None of the values below was calculated or measured; each is a machine-learned estimate of what the named method would yield. Some random noise has been added.

For a nearest-neighbor Al_Si–N_i pair in Si, the surrogate hybrid DFT (HSE06) binding energy (positive if they attract) (between neutral defects) is 1.67 eV.
The entry for Bi on Si's site next to Li on Si's site in zinc-blende SiGe (F-43m, an ordered alloy) records the surrogate hybrid DFT (HSE06) binding energy (> 0 is attractive) for neutral pair from neutral constituents as 1.7 eV.
Surrogate hybrid DFT (HSE06) | a defect pair of Fe at an interstitial site and W at an interstitial site in elemental silicon (Si) | binding energy E_b (neutral defects, positive if bound) | 1.21 eV
Here the binding energy (positive if they attract) (between neutral defects) for a Na$_{i}$-Nb$_{i}$ pair in diamond-cubic germanium (Fd$\bar{3}$m, #227) is given by surrogate hybrid DFT (HSE06) as 1.28 eV.
The surrogate hybrid DFT (HSE06) functional places the sequential binding energy (energy with which the preformed neutral cluster holds one further neutral interstitial) for the defect in diamond cubic Si (Fd-3m) made by adding an extra O atom between lattice sites to the vacancy-dopant cluster BV at 2.9 eV.
Q: What is the surrogate hybrid DFT (HSE06) binding energy (positive if they attract) (between neutral defects) for a W_Si-Pd_i pair in zinc-blende SiGe (F-43m, ordered alloy structure)? A: 2.33 eV.
Going by surrogate hybrid DFT (HSE06), the complex binding energy (energy released on pairing) for neutral defects for the Mn_Si-O_Si associate in silicon (Si) should be 1.8 eV.
Going by surrogate hybrid DFT (HSE06), the binding energy Eb for neutral defects (> 0 is attractive) for a substitutional Zn atom adjacent to a substitutional Cd atom in diamond cubic silicon should be 1.8 eV.
If surrogate hybrid DFT (HSE06) is used for the Be_Ge-Ru_Si associate in zincblende Si0.5Ge0.5 (ordered alloy structure), the resulting pairing energy (energy cost of separating the pair) for neutral pair from neutral constituents is 0.7 eV.
The binding energy of the complex for neutral pair from neutral constituents (energy released on pairing) for the Fe-Re pair (Feᵢ–Re_Ge) in zinc blende Si₀.₅Ge₀.₅ (#216, an ordered alloy), according to surrogate hybrid DFT (HSE06), is about 2.2 eV.
Question: For a vacancy decorated with three C on adjacent substitutional sites in silicon-I with a single Hf interstitial attached, what is the interstitial detachment energy (cost of moving the added interstitial far from the cluster, all species neutral) in surrogate hybrid DFT (HSE06)? Answer: about 5.8 eV.
